Surrogate-model predictions

3C-SiC (space group F-43m), B on Si's site next to interstitial Be by ML-predicted HSE → complex binding energy (B$_{\mathrm{Si}}$[-1] + Be$_{\mathrm{i}}$[+2] -> (B$_{\mathrm{Si}}$-Be$_{\mathrm{i}}$)[+1], isolated defects minus complex) 2.68 eV
zincblende zinc sulphide (space group F$\bar{4}$3m, No. 216), C-vacancy pair (C$_{\mathrm{S}}$–V$_{\mathrm{Zn}}$) by ML-predicted HSE (remark: shallow levels aren't counted) → trap level E$_t$ − E$_v$ (+2/+1) 0.76 eV
zincblende gallium arsenide, Ge-Mg pair (Ge$_{\mathrm{Ga}}$–Mg$_{\mathrm{Ga}}$) by ML-predicted HSE → complex binding energy (Ge$_{\mathrm{Ga}}$[+1] + Mg$_{\mathrm{Ga}}$[-1] -> (Ge$_{\mathrm{Ga}}$-Mg$_{\mathrm{Ga}}$)[0], isolated defects minus complex) 0.29 eV
m-zirconium dioxide, In-C pair (In$_{\mathrm{Zr}}$–C$_{\mathrm{i}}$) by surrogate HSE → complex binding energy (neutral defects, isolated defects minus complex) 3.12 eV
wurtzite beryllium oxide, W–vacancy pair moving on the Be sublattice, q = -1 by ML-estimated HSE → migration barrier 2.59 eV
β-gallium(III) oxide (space group C2/m, No. 12), Cd-O pair (Cd$_{\mathrm{Ga}}$–O$_{\mathrm{i}}$) by estimated HSE → complex binding energy (Cd$_{\mathrm{Ga}}$[-1] + O$_{\mathrm{i}}$[0] -> (Cd$_{\mathrm{Ga}}$-O$_{\mathrm{i}}$)[-1], isolated defects minus complex) 0.12 eV
wurtzite aluminum nitride (space group P6$_3$mc, No. 186), Ge-Te pair (Ge$_{\mathrm{Al}}$–Te$_{\mathrm{N}}$) by ML-estimated HSE → complex binding energy (Ge$_{\mathrm{Al}}$[-1] + Te$_{\mathrm{N}}$[0] -> (Ge$_{\mathrm{Al}}$-Te$_{\mathrm{N}}$)[-1], isolated defects minus complex) 1.53 eV
diamond-cubic germanium, Ru-Li pair (Ru$_{\mathrm{Ge}}$–Li$_{\mathrm{i}}$) by ML-predicted HSE (remark: shallow levels aren't counted) → trap level E$_t$ − E$_v$ (+1/0) 0.73 eV
cubic Y2O3 (space group Ia-3), F on O's site next to Mg on Y's site by ML-predicted HSE → complex binding energy (F$_{\mathrm{O}}$[-1] + Mg$_{\mathrm{Y}}$[-1] -> (F$_{\mathrm{O}}$-Mg$_{\mathrm{Y}}$)[-2], isolated defects minus complex) -0.07 eV
monoclinic hafnia (space group P2$_1$/c, No. 14), La-Mo pair (La$_{\mathrm{Hf}}$–Mo$_{\mathrm{Hf}}$) by ML-HSE → complex binding energy (n-type limit, E$_F$ = E$_c$, isolated defects minus complex) -0.28 eV
molybdenite (molybdenum disulphide) (space group P6$_3$/mmc, No. 194), B-H pair (B$_{\mathrm{Mo}}$–H$_{\mathrm{i}}$) by estimated HSE → complex binding energy (E$_F$ = E$_v$ + E$_g$/2, isolated defects minus complex) 1.94 eV
WC-type tantalum nitride, Pd–vacancy pair moving on the N sublattice by ML-estimated r²SCAN → migration barrier 4.58 eV
bixbyite indium(III) oxide, Ta interstitial migration, q = +3 by estimated HSE → migration barrier 1.78 eV
YF3 (space group Pnma), B migration by the interstitial mechanism, orthorhombic, charge -1 by ML-HSE → migration barrier 1.15 eV
zircon-type hafnium silicate, C-Ni pair (C$_{\mathrm{Si}}$–Ni$_{\mathrm{i}}$) by estimated HSE → complex binding energy (neutral defects, isolated defects minus complex) 1.33 eV
hexagonal boron nitride, Se-K pair (Se$_{\mathrm{N}}$–K$_{\mathrm{i}}$) by surrogate HSE (remark: shallow levels aren't counted) → trap level E$_t$ − E$_v$ (+2/0) 3.3 eV